ML estimates for real and hypothetical materials (not first-principles results):

Rb<sub>2</sub>Na<sub>2</sub>Li<sub>8</sub>Ho<sub>4</sub>TcO<sub>14</sub> [#44] by ML-r2SCAN meta-GGA → m*<sub>h</sub>,∥c 14.9 m_e
In<sub>6</sub>Na<sub>14</sub>ZnTl<sub>18</sub> [#200] by ML-r2SCAN meta-GGA → bulk modulus B 27 GPa
Fe<sub>2</sub>CoCuC [#123] by ML-r2SCAN meta-GGA → degree of spin polarization of the current 14 %
K<sub>2</sub>MnAs<sub>2</sub>S<sub>7</sub> [#2] by ML-r²SCAN+rVV10 → splitting between the top valence band and the next same-spin band 0.048 eV
Mg2Ni2ScZn5 [P4/mbm] by ML-r2SCAN meta-GGA → maximum plasma frequency 5.03 eV
Sc<sub>2</sub>V<sub>4</sub>TeMo<sub>2</sub>O<sub>15</sub> [#146] by ML-r2SCAN meta-GGA → phonon free energy at 100 K 67.8 meV per atom
HgZn<sub>2</sub>Be<sub>2</sub>S<sub>5</sub> [#5] by ML-r²SCAN shifted to the HSE06 gap → lowest photon energy with direct absorption coefficient α<sub>dir</sub> ≥ 10 μm⁻¹ 4.10 eV
MgV<sub>3</sub>Cd<sub>3</sub>SnRu<sub>2</sub> [#82] by ML-r2SCAN meta-GGA → volume-normalized absorption cross section of a small nanosphere in water (400–700 nm) 10.7 μm²/μm³
CaNiZnF<sub>6</sub> [#102] by ML-r²SCAN+U → universal elastic anisotropy (A<sub>U</sub>) 3.2
Mg2Ti3NbAg [Fmm2] by ML-r2SCAN meta-GGA → smallest principal Drude plasma energy ħω_p 2.14 eV
Mn<sub>3</sub>Cd<sub>3</sub>O [#227] by ML-r2SCAN meta-GGA → phonon free energy at 600 K -168 meV per atom
Sr<sub>3</sub>TiSiO<sub>7</sub> [#107] by ML-HSE06 hybrid DFT → predicted minimum direct band gap 3.81 eV
Nb<sub>5</sub>Ru<sub>4</sub>Ba [#123] by ML-r2SCAN meta-GGA → ω<sub>p</sub>,min 1.58 eV
Sr2PdAl8 [P4/mmm] by ML-r2SCAN meta-GGA → Poisson ratio 0.187
Pd<sub>4</sub>AuGaSn [#123] by ML-r2SCAN meta-GGA → stiffness matrix element C<sub>33</sub> 190 GPa
LiZnAlSe3 [C2], at 300 K by ML-r²SCAN+rVV10 → 90% quantile of the κ<sub>L</sub>-weighted phonon frequency distribution 83 cm⁻¹